These calculated values have been blurred a little, so none is exact

Within approximate DFT-HSE06, As on Si's site next to interstitial C in diamond cubic Si in Fd-3m (remark: at or just beyond a band edge in HSE06) is found to have a transition level ε(+2/+1) measured from the VBM of 0.02 eV.
The C<sub>O</sub>–C<sub>O</sub> complex in monoclinic ZrO<sub>2</sub> in P2<sub>1</sub>/c, no. 14 was studied in approximate DFT-HSE06 (remark: a level of C_O–C_O may be missing), where its binding energy (Fermi level in the middle of the gap, positive = bound) equals 4.09 eV.
The Mg<sub>Si</sub>–Ge<sub>Si</sub> complex in beta-Si<sub>3</sub>N<sub>4</sub> in P6<sub>3</sub>/m, no. 176 was studied in approximate DFT-HSE06, where its binding energy (Ge<sub>Si</sub><sup>0</sup> + Mg<sub>Si</sub><sup>0</sup> -> (Ge<sub>Si</sub>–Mg<sub>Si</sub>)<sup>0</sup>, positive = bound) equals -0.13 eV.
Within approximate DFT-HSE06, the F<sub>i</sub>–Sn<sub>In</sub> complex in Ga1 In1 O4 Zn1 in P2/m, no. 10 (an ordered alloy) (remark: Sn_In–F_i(+2) can rearrange into a lower defect; Sn_In–F_i can rearrange into a lower defect; F_i can rearrange into a lower defect) is found to have a binding energy (Fermi level at the valence band maximum, positive = bound) of -0.57 eV.
The Zn<sub>Ga</sub>–Be<sub>Ga</sub> complex in beta-Ga<sub>2</sub>O<sub>3</sub> in C2/m, no. 12 was studied in approximate DFT-HSE06, where its binding energy (Fermi level in the middle of the gap, positive = bound) equals -0.46 eV.
The V<sub>Ge</sub>–P<sub>Ge</sub> complex in α-quartz GeO<sub>2</sub> in P3<sub>1</sub>21, no. 152 was studied in approximate DFT-HSE06 (remark: P_Ge–v_Ge(-3) may not be converged; P_Ge–v_Ge can rearrange into a lower defect), where its transition level ε(-1/-3) measured from the VBM equals 4.3 eV.
Within approximate DFT-HSE06, the Zr<sub>Sc</sub>–F<sub>O</sub> complex in cubic Sc<sub>2</sub>O<sub>3</sub> in Ia-3, no. 206 is found to have a binding energy (F<sub>O</sub><sup>+1</sup> + Zr<sub>Sc</sub><sup>-1</sup> -> (F<sub>O</sub>–Zr<sub>Sc</sub>)<sup>0</sup>, positive = bound) of 0.2 eV.
Within approximate DFT-HSE06, the Zr<sub>Hf</sub>–Sc<sub>Hf</sub> complex in Hf1 O2 in Pca2<sub>1</sub>, no. 29 is found to have a binding energy (Sc<sub>Hf</sub><sup>0</sup> + Zr<sub>Hf</sub><sup>0</sup> -> (Sc<sub>Hf</sub>–Zr<sub>Hf</sub>)<sup>0</sup>, positive = bound) of -0.5 eV.
Within approximate DFT-HSE06, Hf on Si's site next to interstitial Cu in alpha-quartz SiO2 in P3221 (remark: the host may rearrange around Hf_Si–Cu_i(-1); the host may rearrange around Cu_i(-1)) is found to have a binding energy (Fermi level at the conduction band minimum, positive = bound) of 1.15 eV.
The Si<sub>C</sub>–C<sub>Si</sub> complex in 4H-SiC was studied in approximate DFT-HSE06, where its binding energy (Fermi level at the conduction band minimum, positive = bound) equals 2.06 eV.
C on O's site next to Y on Hf's site in HfZrO4 in Pc (an ordered alloy) was studied in approximate DFT-HSE06, where its transition level ε(-1/-2) measured from the VBM equals 3.82 eV.
Migration of the S<sub>O</sub>–V<sub>O</sub> pair in zircon-type HfSiO<sub>4</sub> (neutral charge state) was studied in approximate DFT-r2SCAN (remark: At the highest saddle the closed shell isn't the lowest electronic state), where its ΔE<sub>m</sub> for 3D migration equals 4.16 eV.
Within approximate DFT-HSE06, the Y<sub>Al</sub>–C<sub>N</sub> complex in Al1 N1 is found to have a transition level ε(0/-1) measured from the VBM of 2.55 eV.
Mg on Ti's site next to interstitial H in tetragonal SrTiO3 in I4/mcm was studied in approximate DFT-HSE06 (remark: sensitive to the host's soft mode; the perfect host can distort, which the reference lacks; the host may rearrange around Mg_Ti(0)), where its binding energy (neutral defects, positive = bound) equals 2.79 eV.
The V<sub>Cd</sub>–Ga<sub>Cd</sub> complex in Cd1 Te1 was studied in approximate DFT-HSE06, where its transition level ε(+1/-1) measured from the VBM equals 0.31 eV.
The Te<sub>P</sub>–O<sub>P</sub> complex in Ga1 P1 was studied in approximate DFT-HSE06 (remark: the host may rearrange around O_P–Te_P(0)), where its transition level ε(+2/0) measured from the VBM equals 1.34 eV.
The C<sub>Ge</sub>–C<sub>Ge</sub> complex in Ge was studied in approximate DFT-HSE06, where its binding energy (neutral defects, positive = bound) equals -1.06 eV.
Within approximate DFT-HSE06, the V<sub>O</sub>–Zr<sub>La</sub> complex in A-La<sub>2</sub>O<sub>3</sub> is found to have a transition level ε(+2/+1) measured from the VBM of 4.2 eV.
Within approximate DFT-HSE06, the Sn<sub>Ga</sub>–S<sub>N</sub> complex in Ga1 N1 is found to have a binding energy (S<sub>N</sub><sup>+1</sup> + Sn<sub>Ga</sub><sup>+1</sup> + e⁻ -> (S<sub>N</sub>–Sn<sub>Ga</sub>)<sup>+1</sup>, positive = bound) of -0.77 eV.
Within approximate DFT-HSE06, the H<sub>i</sub>–Mg<sub>C</sub> complex in cubic diamond (C) is found to have a binding energy (Mg<sub>C</sub><sup>0</sup> + H<sub>i</sub><sup>0</sup> -> (Mg<sub>C</sub>–H<sub>i</sub>)<sup>0</sup>, positive = bound) of 3.8 eV.
Interstitial tin diffusion in bulk 2H-WS<sub>2</sub> (2+ charge state) was studied in approximate DFT-HSE06 (remark: r2SCAN's barrier changed by -0.31 eV from the smaller supercell to the larger, so it may not be converged in the cell's size), where its migration energy in the (0 0 1) plane equals 1.45 eV.
Interstitial cobalt diffusion in bixbyite In<sub>2</sub>O<sub>3</sub> (2+ charge state, unpaired electrons: 3) was studied in approximate DFT-HSE06, where its ΔE<sub>m</sub> for 3D migration equals 0.43 eV.
Within approximate DFT-HSE06, the P<sub>Si</sub>–C<sub>N</sub> complex in sinoite (Si<sub>2</sub>N<sub>2</sub>O) is found to have a transition level ε(+1/0) measured from the VBM of 1.45 eV.
The V<sub>O</sub>–Ge<sub>Al</sub> complex in alpha-Al<sub>2</sub>O<sub>3</sub> was studied in approximate DFT-HSE06 (remark: Ge_Al–v_O can rearrange into a lower defect), where its binding energy (Ge<sub>Al</sub><sup>-2</sup> + V<sub>O</sub><sup>0</sup> -> (Ge<sub>Al</sub>–V<sub>O</sub>)<sup>-2</sup>, positive = bound) equals 2.52 eV.